Surrogate-model predictions

3C-carborundum, Br(C)–Ti(C) center / surrogate HSE / binding energy (positive if they attract) (Fermi level at mid-gap) 0.28 eV
hafnium dioxide in Pca21, #29, N(O)–Co(i) center / estimated HSE / binding energy (positive if they attract) (N_O(-1) + Co_i(-2) → N_O–Co_i(-3)) 0.12 eV
InGaZnO4 in P2/m, La on In's site next to Si on Zn's site, an ordered alloy / surrogate HSE / binding energy (positive if they attract) (between neutral defects) 0.13 eV
monoclinic ZrO2 in P21/c, Ca on Zr's site next to O on Zr's site / estimated HSE / binding energy (positive if they attract) (Ca_Zr(0) + O_Zr(+1) → Ca_Zr–O_Zr(+1)) 1.3 eV
β-trisilicon tetranitride in P63/m, #176, B(Si)–Ba(Si) center / ML-predicted HSE / binding energy (positive if they attract) (Fermi level at the conduction band's bottom) -0.39 eV
wurtzite gallium(III) nitride, Hf(Ga)–Cu(i) center / ML-HSE / binding energy (positive if they attract) (Fermi level at mid-gap) -0.22 eV
quartz (silicon dioxide) in P3221, #154, N(O)–V(Si) center / estimated HSE / binding energy (positive if they attract) (N_O(0) + v_Si(0) → N_O–v_Si(0)) 3.3 eV
wurtzite beryllia in P63mc, #186, La(Be)–Si(Be) center / ML-HSE / binding energy (positive if they attract) (La_Be(+1) + Si_Be(0) → La_Be–Si_Be(+1)) 0.59 eV
rutile germanium oxide, Cl(O)–Sb(Ge) center / ML-HSE / binding energy (positive if they attract) (Cl_O(+1) + Sb_Ge(+1) + e⁻ → Cl_O–Sb_Ge(+1)) -0.61 eV
zincblende zinc(II) selenide, Te(Se)–V(Se) center / ML-estimated HSE / binding energy (positive if they attract) (Te_Se(0) + v_Se(+2) → Te_Se–v_Se(+2)) 0.18 eV
hexagonal boron nitride, P(B)–C(i) center / ML-predicted HSE / binding energy (positive if they attract) (P_B(0) + C_i(-1) → P_B–C_i(-1)) 3.6 eV
alpha-aluminium oxide, C(O)–Li(i) center / ML-predicted HSE / binding energy (positive if they attract) (C_O(-1) + Li_i(+1) → C_O–Li_i(0)) 1.06 eV